Rough figures, taken from calculations and perturbed at random

compound, system, functional, remark, result
ferroelectric orthorhombic HfO2, O atom at an interstitial site beside interstitial H, approximate HSE06, -, binding energy evaluated at the conduction band's bottom 0.4 eV
4H-SiC, Ti atom occupying a Si site paired with a N atom at an interstitial site, approximate HSE06, Ti_Si–N_i can rearrange into a lower defect; N_i can rearrange into a lower defect, complex binding energy for total charge +1 0.87 eV
wurtzite GaN, O at a N site paired with Zn in place of one Ga atom, approximate HSE06, -, binding energy (positive if they attract) (Fermi level at the valence band's top) 0.46 eV
beta-Ga2O3, N atom occupying an O site beside substitutional Mg on the Ga sublattice, approximate HSE06, -, neutral binding energy 1.41 eV
diamond cubic Si, 1NN complex of one Zn atom in place of a host Si atom with one P atom in place of a host Si atom, approximate HSE06, -, association energy for P_Si(+1) + Zn_Si(-1) → P_Si–Zn_Si(0) 1.28 eV